Machine-learned estimates follow: all values approximate what the named method would give, and none is a calculation or measurement. Some random noise has been added.

The incremental binding energy (separate cluster and interstitial minus the combined complex, all neutral) for a single C2V defect in Si (Fd-3m) after capturing an extra N atom between lattice sites, according to surrogate HSE06, is 2.9 eV.
Within surrogate r2SCAN, the dopant segregation energy for N at a site normally held by Si at the interface between amorphous ErLaO3 and Si(001) (remark: an idealized interface; a learned potential made the glass) comes to -1.7 eV.
Estimated neutral-pair binding energy for Na at a site normally held by Si with Zn on the Ge sublattice as its nearest neighbour in SiGe, ordered as zinc blende (the real alloy is random) (surrogate HSE06): about 1.8 eV.
For the Hf_i defect and interstitial W on neighbouring sites in germanium, surrogate HSE06 gives the pair binding strength (energy by which the neutral pair lies below its separate neutral constituents) as 1.86 eV.
Modelling one Fe atom in an interstitial position in the first coordination shell of the In_Ti substitutional defect in SrTiO3 with surrogate HSE06, one finds that the pair binding energy (neutral charge states, negative if unbound) is 3.1 eV.
Modelling the Ta-on-Ge substitution with a vacancy left by a missing O atom as its nearest neighbour in GeO2 (P42/mnm) (remark: all defects neutral) with surrogate HSE06, one finds that the pair binding energy is -0.8 eV.
The predicted neutral complex binding energy for the Ag_Ge substitutional defect with Re substituting for Si as its nearest neighbour in SiGe, ordered as zinc blende (the real alloy is random), using surrogate HSE06, is 1.1 eV.
We consider the 1NN complex of Cd at a site normally held by Ce with one Al atom in an interstitial position in CeO2, for which the surrogate HSE06 defect-pair binding energy (all species neutral, positive for attraction) is 4.4 eV.
For Sn at a site normally held by Si at the interface of WN on Si(110) (remark: an idealized interface), surrogate r2SCAN gives the interface segregation energy as about -0.13 eV.
The short answer is that the surrogate r2SCAN relaxed work of separation (impurity left on the energetically preferred surface) for the Sn(100)/rock salt-type ZrN(001) boundary decorated with H at a dose of 1.4e15 cm^-2 (remark: not checked against measurements) is about 0.5 J/m².
The surrogate r2SCAN+rVV10 number for the relaxed work of adhesion of a film of Ag(111) on Si2N2O(010) (sinoite structure) with 7.0 F atoms per square nanometre at the interface (remark: this method failed its lab check) is about 1.0 J/m2.
The entry for Ge on a host lattice site at the buried interface of NbGe2-covered Si(111) (remark: an idealized interface) records the surrogate r2SCAN bulk-to-interface segregation energy as -0.5 eV.
